This document contains no calculations or measurements, only machine-learned estimates of what each named method would give. Some random noise has been added.

Evaluating the pairwise binding energy for Hf at an interstitial site adjacent to one Bi atom in place of a host Te atom in CdTe (remark: all defects neutral) with estimated HSE06 gives 2.4 eV.
The pair binding energy obtained with estimated HSE06 for the Te monovacancy and one Ba atom in place of a host Te atom side by side in monolayer MoTe2 (remark: all defects neutral) is 0.5 eV.
With estimated HSE06, the defect binding energy (pair and separate parts all uncharged, positive means bound) for the nearest-neighbour configuration of a single W interstitial and the P-on-N substitution in GaN is about 1.58 eV.
Q: What is the estimated HSE06 neutral-pair binding energy for the first-neighbour pair formed by the F_i defect and Bi occupying one O site in rutile SnO2? A: 3.3 eV.
The binding energy for one Cr atom in an interstitial position adjacent to Pt substituting for Mg in rock-salt MgO (remark: all defects neutral), according to estimated HSE06, is 4.23 eV.
Turning to a defect pair in cuprite Cu2O with the vanadium-on-Cu substitution next to the O interstitial, the estimated HSE06 pair binding energy (neutral charge states, negative if unbound) amounts to 3.1 eV.
Based on estimated HSE06, the binding energy (separated minus paired, all defects neutral) for the product of an interstitial Ni atom falling into the V_As defect in In0.5Ga0.5As, with In and Ga in alternate (001) planes (the real alloy is mostly random) is estimated at about 1.4 eV.
The short answer is that the estimated HSE06 binding energy (drop in energy from two distant neutral defects to one neutral pair) for vanadium occupying one Al site and an interstitial Au atom on neighbouring sites in Al2O3 (C2/m) is 2.95 eV.
Turning to C at a site normally held by Sb as a nearest neighbour of the Pt-on-Ga substitution in GaSb (F-43m) (remark: all defects neutral), the estimated HSE06 binding energy amounts to -0.1 eV.
The value we adopt for the estimated HSE06 defect-pair binding energy of a single F interstitial directly beside N on the O sublattice in Hf0.5Zr0.5O2 in hafnia's polar orthorhombic form, with Hf and Zr in alternate (001) planes (remark: all defects neutral) is 0.7 eV.
Going by estimated HSE06, the binding energy (separated minus paired, all defects neutral) for the S interstitial in the first coordination shell of Te occupying one S site in bulk 2H-MoS2 should be -0.1 eV.
For the Mn_i defect as a nearest neighbour of an extra Fe atom between lattice sites in zinc-blende ZnSe, the pair binding energy (energy of the isolated neutral defects minus that of the neutral pair) at the estimated HSE06 level of theory is 2.1 eV.
At the estimated HSE06 level, the neutral-pair binding energy for S occupying one N site in the first coordination shell of Cd on the Si sublattice in Si3N4 is about 5.4 eV.
Q: What is the estimated HSE06 defect-pair binding energy (all species neutral, positive for attraction) for the Zr_i defect in the first coordination shell of Pt occupying one Si site in 3C-SiC? A: 5.10 eV.
